Estimates for ideal, clean interfaces

Formula & Functional & Ideal work of separation (W$_{sep}$) [J m-2] \\
\hline
Fm-3m Th(111) on P63/mmc VP(10-10) & surrogate r2SCAN+rVV10 & 2.9 \\
P4/nmm HfSiS(001) on Fd-3m LaPt2(100) & surrogate r2SCAN+rVV10 & 1.4 \\
I-4 Cu2ZnSnS4(100) on Pca21 CoAsS(100) & surrogate r2SCAN+rVV10 & 0.9 \\
P63/mmc Ti3Al(10-10) on C2/m Nb6C5(11-1) & surrogate r2SCAN+rVV10 & 4.3 \\